Estimated by a model fitted to DFT

Calculations on TiSi$_2$(021) (Cmcm) on a cubic PdCu$_3$(110) substrate with surrogate r2SCAN+rVV10 yield an ideal work of separation of 3.49 J m⁻².
Calculations on tetragonal Sn(100) on a tetragonal AgInSe$_2$(103) substrate with surrogate r2SCAN+rVV10 (remark: this method failed a lab check: work of separation) yield an ideal work of separation of 0.73 J m⁻².